Neural-network predictions for known or invented materials:

Formula	Symmetry	Case	Method	Remark	Result
cubic Fe3GdO	Pm-3m, no. 221	-	ML-PBEsol	-	ρ(300 K) 36.0 μΩ cm
monoclinic BBiO4Ra	P2_1/m, no. 11	-	ML-r²SCAN	-	conduction-band effective mass 0.92 m0
Ta2Se/1L HfSe2	-	-	ML-r2SCAN+rVV10 with HSE06 band edges	this method failed a lab check	electron barrier height 0.18 eV
TaS2/1L BiOBr	-	-	ML-r2SCAN+rVV10	-	unrelaxed separation energy per unit area 0.23 J m-2
monoclinic HgMg2P6Zn6	P2_1, no. 4	-	ML-r²SCAN	without LO-TO splitting	highest Γ-point phonon frequency 354 cm-1
tetragonal AsP3Sb16Sc20	P-4, no. 81	-	ML-r²SCAN	-	plasma frequency 1.97 eV
orthorhombic Au3CsSr2	Cmcm, no. 63	-	ML-r²SCAN	-	plasma frequency 2.79 eV
trigonal Cl2Pb2S	P-3m1, no. 164	-	ML-r2SCAN+rVV10	-	effective mass (holes) 0.78 m0
orthorhombic GaKNa2O3	Pnma, no. 62	-	ML-r²SCAN	-	ε_elec from r2SCAN 2.81
Sc3Os electrode on amorphous ZrO2	-	-	ML-r²SCAN	a learned potential made the glass	unrelaxed interfacial separation energy per unit area 4.25 J m-2
Ti in Ni at 600 K	-	-	ML-r²SCAN	-	segregation free energy at grain boundaries (ΔF_seg) -0.40 eV
trigonal O8SSeV2	P-3m1, no. 164	at 300 kelvin	ML-r2SCAN+U	-	isotopically pure κph 3.6 W/(m K)
monoclinic BeBr4InNa(1 0 -2)	P2_1/m, no. 11	-	ML-r²SCAN	-	specific surface energy 0.09 J m-2
Co2IrPd4	Amm2	-	ML-r²SCAN	-	plasma frequency 4.53 eV
cubic InP (100) with a cubic LaMg2 (110) overlayer	-	-	ML-r2SCAN+rVV10	this method failed a lab check	interface separation energy 2.48 J m-2
amorphous In74Ga19Si7 oxide	-	-	ML-r2SCAN+rVV10	a learned potential made the glass	Young's modulus (Y) 106 GPa
cubic Ag5Al2C3	I2_13, no. 199	-	ML-r²SCAN	-	rigidity modulus 48.2 GPa
P-31m Ta2N(10-10) on Fm-3m ZrO2(110)	-	-	ML-r2SCAN+rVV10 with HSE06 band edges	this method failed a lab check	electron barrier height 0.96 eV
rhombohedral Ba3CrO15PU4	R32, no. 155	-	ML-r2SCAN+U	-	rigidity modulus 55 GPa
a-Si0.63Al0.37O1.06N0.5	-	-	ML-r²SCAN	a learned potential made the glass	predicted E_gap (incl. tail states) 3.66 eV
orthorhombic Ni3S8V2(0 1 0)	Pbam, no. 55	-	ML-r²SCAN	-	specific surface energy 0.25 J m-2
orthorhombic Be3C4Ca	Amm2, no. 38	-	ML-r²SCAN	-	compression modulus 141 GPa
tetragonal Cu2La2O2STe	P4mm, no. 99	Ti incorporated on the La sublattice	ML-r2SCAN with HSE06 band edges	further charges may be stable	transition level ε(−1/0) measured from the VBM 1.67 eV
NaTaO3–NaSbSe3 heterointerface grown on PbHf0.5Ge0.5O3(001)	-	-	an ML model of a dielectric-dependent hybrid+SOC	this method failed a lab check	VBO (NaTaO3 relative to NaSbSe3) -0.34 eV
orthorhombic Se3Sr2Zn	Pnma, no. 62	-	ML-r2SCAN+rVV10	-	predicted band gap Eg 2.35 eV
NbO-type MoN(1 0 0)	-	-	ML-r²SCAN	-	r²SCAN adsorption energy of H -0.66 eV
cubic O12Sc4Si3	I-43d, no. 220	-	ML-r²SCAN	-	average linear thermal expansion coefficient at 300 K 5.2 ×10⁻⁶ K⁻¹
orthorhombic C2SiTe	Pna2_1, no. 33	-	ML-r²SCAN	-	formation energy from the elements 0.24 eV per atom
monoclinic BCuHg2S4(1 0 0)	P2_1/m, no. 11	from the bulk band edges	ML-r²SCAN	-	ionization potential 5.16 eV
AcPt4Hg	F-43m	(211) surface	ML-r²SCAN	-	electron work function 4.01 eV
hexagonal Ga5In6Zn9	P6_3/mmc, no. 194	-	ML-r²SCAN	-	ρ(300 K) 22.9 μΩ cm
Sr6AlMo3O14	C2	-	ML-r2SCAN+U	-	conduction-band effective mass 2.60 m0